# Estimates from a network trained on simulations for real and hypothetical materials

When Ba3V2Cr2O12 (C2) is calculated with ML-hybrid DFT (HSE06), the estimated band gap Eg is 2.43 eV.

We ran ML-evGW0 on Cs₂MgSiTe₄ (R3m) and found that its estimated band gap Eg is 2.64 eV.

When KYP4O12 (P21/c) is calculated with ML-hybrid DFT (HSE06), the estimated band gap Eg is 7.63 eV.

We ran ML-QSGW on TiSnO₃ (R3̄) and found that its estimated band gap Eg is 3.11 eV.

When Nd₂Zr₃O₈Cl₂ (Pbcn) is calculated with ML-hybrid DFT (HSE06) (remark: 4f levels left out), the estimated band gap Eg is 5.85 eV.

When BaSc₂CoO₅ (Immm) is calculated with ML-hybrid DFT (HSE06), the estimated band gap Eg is 3.25 eV.

We ran ML-HSEsol on Sr₃Ga₄S (I4/mcm) and found that its estimated band gap Eg is 0.00 eV.

We ran an ML model of an optimally tuned hybrid with spin-orbit coupling on Mg₁₆Ta₂Cd₃O₂₄ (P1̄) and found that its estimated band gap Eg is 5.88 eV.

We ran ML-hybrid DFT (HSE06) on In11W12Ge2P23 (P3m1) and found that its estimated band gap Eg is 0.04 eV.

When Cs₃PbCl₇ (Cm) is calculated with ML-hybrid DFT (HSE06), the estimated band gap Eg is 2.40 eV.

We ran ML-hybrid DFT (HSE06) on ZnAl₂SiAs₄ (I4̄2m) and found that its estimated band gap Eg is 1.96 eV.

We ran ML-hybrid DFT (HSE06) on RaPb₄Se₅ (I4₁/a) and found that its estimated band gap Eg is 1.64 eV.

When Na3Zn8Cd4P9 (P-1) is calculated with ML-DD-RSH-CAM with spin-orbit coupling, the estimated band gap Eg is 1.29 eV.

When Lu₂Hf₁₄Ga₈Te₇O (Cm) is calculated with ML-hybrid DFT (HSE06), the estimated band gap Eg is 0.00 eV.

We ran ML-hybrid DFT (HSE06) on Sr₄ON₂ (P1̄) and found that its estimated band gap Eg is 1.25 eV.

We ran ML-hybrid DFT (HSE06) on C₅H₁₁SrN₃O₃ (P1̄) and found that its estimated band gap Eg is 5.90 eV.

When Tl₄Ca₃F₁₀ (P4₂/nnm) is calculated with ML-hybrid DFT (HSE06), the estimated band gap Eg is 5.09 eV.

When RbFeInBr₆ (C2) is calculated with ML-hybrid DFT (HSE06), the estimated band gap Eg is 3.06 eV.

We ran ML-HSE06+D3 on Rb₂BaU₂S₇ (I4/mmm) and found that its estimated band gap Eg is 2.05 eV.

We ran ML-hybrid DFT (HSE06) on CdIn₂SnAs₄ (I4̄) and found that its estimated band gap Eg is 0.32 eV.

When Ti₂SnO₆ (P2/c) is calculated with ML-G0W0 with spin-orbit coupling, the estimated band gap Eg is 4.36 eV.

We ran ML-hybrid DFT (HSE06) on SrZnO₂ (I4̄2d) and found that its estimated band gap Eg is 3.47 eV.

We ran ML-hybrid DFT (HSE06) on B₁₁H₁₈O₃ (P2₁) and found that its estimated band gap Eg is 5.82 eV.

We ran ML-hybrid DFT (HSE06) on HfZrSn₂O₆ (P2₁/m) and found that its estimated band gap Eg is 2.72 eV.